Machine-learning estimates, not calculations

Formula  Method  Remark  Work of separation [J/m²]
PtAs₂(100)/SrHfO₃(010) interface  ML-estimated r2SCAN+rVV10  -  0.98
Pnnm RuP2(010) on Fd-3m Si(111)  ML-estimated r2SCAN+rVV10  -  2.36
Ru₇B₃(0001)/CaAgAs(0001) interface  ML-estimated r2SCAN+rVV10  this method failed a lab check: work of separation  2.39
LiGa(111)/Sb₂Te₂Se(0001) interface  ML-estimated r2SCAN+rVV10  this method failed a lab check: work of separation  0.54